Neural-network predictions for real and hypothetical materials (not first-principles results)

With ML-r2SCAN with HSE06's shift, we obtain for melt-quenched amorphous Al2O3-B2O3-SiO2-ZrO2 (molar ratio 35.4:18.5:32.3:13.8) (remark: a learned potential made the glass; this method failed a lab check) a predicted Tauc gap of 5.80 eV.
Calculations on melt-quenched amorphous S80Ge8In7Te5 with ML-r2SCAN with HSE06's shift (remark: a learned potential made the glass; this method failed a lab check) yield a predicted Tauc gap of 1.80 eV.
Calculations on amorphous Sn37B35Fe28 oxide with ML-r2SCAN with HSE06's shift (remark: a learned potential made the glass; this method failed a lab check) yield a predicted Tauc gap of 3.61 eV.
With ML-r2SCAN with HSE06's shift, we obtain for melt-quenched amorphous Te81Ti19 (remark: a learned potential made the glass; this method failed a lab check) a predicted Tauc gap of 0.79 eV.
Calculations on melt-quenched amorphous Te52Sb26Se22 with ML-r2SCAN with HSE06's shift (remark: a learned potential made the glass; this method failed a lab check) yield a predicted Tauc gap of 0.69 eV.
Calculations on amorphous Ba75Mo25 oxide with ML-r2SCAN with HSE06's shift (remark: a learned potential made the glass; this method failed a lab check) yield a predicted Tauc gap of 3.96 eV.
With ML-r2SCAN with HSE06's shift, we obtain for melt-quenched amorphous Te45Ga28Se19Ge8 (remark: a learned potential made the glass; this method failed a lab check) a predicted Tauc gap of 0.89 eV.
Calculations on amorphous Al49Hf23Si15Lu13 oxide with ML-r2SCAN with HSE06's shift (remark: a learned potential made the glass; this method failed a lab check) yield a predicted Tauc gap of 5.94 eV.
Calculations on melt-quenched amorphous Sb55Ga32Te13 with ML-r2SCAN with HSE06's shift (remark: a learned potential made the glass; this method failed a lab check) yield a predicted Tauc gap of 0.34 eV.
With ML-r2SCAN with HSE06's shift, we obtain for melt-quenched amorphous Hf0.71Bi0.29O0.4N0.97 (remark: a learned potential made the glass; this method failed a lab check) a predicted Tauc gap of 2.55 eV.
Calculations on amorphous Ti63Zr37 oxide with ML-r2SCAN with HSE06's shift (remark: a learned potential made the glass; this method failed a lab check) yield a predicted Tauc gap of 4.14 eV.
With ML-r2SCAN with HSE06's shift, we obtain for melt-quenched amorphous Si44Te44Sb7Ge5 (remark: a learned potential made the glass; this method failed a lab check) a predicted Tauc gap of 0.92 eV.
With ML-r2SCAN with HSE06's shift, we obtain for amorphous W14In7Te57Se22 (remark: a learned potential made the glass; this method failed a lab check) a predicted Tauc gap of 0.89 eV.
With ML-r2SCAN with HSE06's shift, we obtain for melt-quenched amorphous Si0.55Al0.27B0.09Zr0.09O1.42N0.27 (remark: a learned potential made the glass; this method failed a lab check) a predicted Tauc gap of 4.88 eV.
Calculations on melt-quenched amorphous Ta2O5-HfO2-ZrO2 (molar ratio 43.9:36:20.1) with ML-r2SCAN with HSE06's shift (remark: a learned potential made the glass; this method failed a lab check) yield a predicted Tauc gap of 4.76 eV.
Calculations on melt-quenched amorphous In2O3/ZnO-doped SnO2 (11.7 mol% In2O3 and 8.9 mol% ZnO) with ML-r2SCAN with HSE06's shift (remark: a learned potential made the glass; this method failed a lab check) yield a predicted Tauc gap of 2.14 eV.
Calculations on amorphous B77Si23 oxide with ML-r2SCAN with HSE06's shift (remark: a learned potential made the glass; this method failed a lab check) yield a predicted Tauc gap of 8.06 eV.
Calculations on melt-quenched amorphous Hf0.58Si0.42O0.53N0.98 with ML-r2SCAN with HSE06's shift (remark: a learned potential made the glass; this method failed a lab check) yield a predicted Tauc gap of 3.51 eV.
With ML-r2SCAN with HSE06's shift, we obtain for melt-quenched amorphous SnO2-SiO2-WO3-In2O3 (molar ratio 38.9:26.7:23.3:11.1) (remark: a learned potential made the glass; this method failed a lab check) a predicted Tauc gap of 3.86 eV.
With ML-r2SCAN with HSE06's shift, we obtain for melt-quenched amorphous Hf0.68Si0.32O0.8N0.8 (remark: a learned potential made the glass; this method failed a lab check) a predicted Tauc gap of 3.61 eV.
With ML-r2SCAN with HSE06's shift, we obtain for melt-quenched amorphous TiO2-Al2O3 (molar ratio 81.7:18.3) (remark: a learned potential made the glass; this method failed a lab check) a predicted Tauc gap of 4.09 eV.
Calculations on melt-quenched amorphous Te47Se32Si15Ge6 with ML-r2SCAN with HSE06's shift (remark: a learned potential made the glass; this method failed a lab check) yield a predicted Tauc gap of 0.93 eV.
With ML-r2SCAN with HSE06's shift, we obtain for amorphous Sn47Ni28In25 oxide (remark: a learned potential made the glass; this method failed a lab check) a predicted Tauc gap of 2.28 eV.
With ML-r2SCAN with HSE06's shift, we obtain for melt-quenched amorphous SiO2-Na2O-ZrO2 (molar ratio 67.9:19:13.1) (remark: a learned potential made the glass; this method failed a lab check) a predicted Tauc gap of 5.85 eV.
With ML-r2SCAN with HSE06's shift, we obtain for melt-quenched amorphous HfO2-La2O3 (molar ratio 92.5:7.5) (remark: a learned potential made the glass; this method failed a lab check) a predicted Tauc gap of 5.51 eV.
With ML-r2SCAN with HSE06's shift, we obtain for melt-quenched amorphous Si0.51Al0.49O0.81N0.63 (remark: a learned potential made the glass; this method failed a lab check) a predicted Tauc gap of 5.12 eV.
With ML-r2SCAN with HSE06's shift, we obtain for melt-quenched amorphous S59Ga25Sr16 (remark: a learned potential made the glass; this method failed a lab check) a predicted Tauc gap of 2.95 eV.
Calculations on amorphous In84Zn9W7 oxide with ML-r2SCAN with HSE06's shift (remark: a learned potential made the glass; this method failed a lab check) yield a predicted Tauc gap of 2.49 eV.
Calculations on amorphous Te89Co11 oxide with ML-r2SCAN with HSE06's shift (remark: a learned potential made the glass; this method failed a lab check) yield a predicted Tauc gap of 3.47 eV.
Calculations on amorphous Hf60Nb27Zn13 oxide with ML-r2SCAN with HSE06's shift (remark: a learned potential made the glass; this method failed a lab check) yield a predicted Tauc gap of 4.37 eV.
With ML-r2SCAN with HSE06's shift, we obtain for melt-quenched amorphous Al0.58Si0.36Ta0.06O1.14N0.4 (remark: a learned potential made the glass; this method failed a lab check) a predicted Tauc gap of 4.85 eV.
Calculations on amorphous Bi23Te50Se27 with ML-r2SCAN with HSE06's shift (remark: a learned potential made the glass; this method failed a lab check) yield a predicted Tauc gap of 0.82 eV.